README: all listed values are machine-learned estimates of what the stated method would give and should not be cited as calculations or measurements. Some random noise has been added.

In the ML-estimated hybrid DFT (HSE06) description of the nearest-neighbour configuration of one Zr atom adsorbed on the sheet and one Cr atom adsorbed on the sheet in ML MoSe2 (remark: all defects neutral), the pair binding energy is about 1.0 eV.
The ML-estimated DFT (r2SCAN) value of the interfacial work of separation for an overlayer of Pt3Sn(111) on AlF3(01-12) (rhombohedral trifluoride type) with N at an areal density of 4.2 nm^-2 at the buried interface (remark: not checked against measurements) is 0.4 J/m^2.
For a nearest-neighbor Fe_i–Cd_Ge pair in Ge, the pairing energy (neutral defects, positive if bound) expected from ML-estimated hybrid DFT (HSE06) is about 1.22 eV.
Entry for a substitutional Sn impurity at the Ge site adjacent to interstitial Sc in rutile GeO2: ML-estimated hybrid DFT (HSE06) association energy (neutral pair from neutral constituents, positive = bound) = 0.4 eV.
For a system consisting of the N_i-Cl_N associate in h-BN (P63/mmc, #194), the ML-estimated hybrid DFT (HSE06) binding energy (positive if they attract) (between neutral defects) is 8.4 eV.
Within ML-estimated hybrid DFT (HSE06), the complex binding energy (> 0 is attractive) for neutral defects for the C–Zr complex (C_i–Zr_i) in elemental silicon comes to 2.0 eV.
Here the association energy for neutral pair from neutral constituents (positive means attraction) for a pair made of sodium at an interstitial site and a substitutional cadmium dopant in Ge is given by ML-estimated hybrid DFT (HSE06) as 1.73 eV.
Based on ML-estimated hybrid DFT (HSE06), the neutral-pair binding energy (positive when the pair is more stable than its separate neutral parts) for a single Si atom replacing Mo and Re at a site normally held by Te on neighbouring sites in ML MoTe2 is estimated at 2.2 eV.
In ML-estimated r2SCAN+rVV10, the interfacial work of separation associated with the TiN(001)/WC-terminated W2C(110) (ζ-Fe2N type) stack with 3.8e14 atoms/cm² of O between the layers (remark: this method has passed no lab check, and failed one on pairs that react) is 2.0 J/m^2.
For Ti_i–Zn_Si in Si-I, we find the ML-estimated hybrid DFT (HSE06) Eb (positive = bound) for neutral pair from neutral constituents to be 2.1 eV.
Turning to In on Sn's site next to interstitial Fe in alpha-SnO (P4/nmm), the ML-estimated hybrid DFT (HSE06) pair binding energy (neutral defects, energy released on pairing) amounts to 1.15 eV.
Method: ML-estimated DFT (r2SCAN); property: relaxed film-substrate work of separation; structure: Pb(111)/NaCl(110) (rock salt type) with C at an areal density of 6.4 nm^-2 between film and substrate (remark: not checked against measurements); value: 0.23 J/m^2.
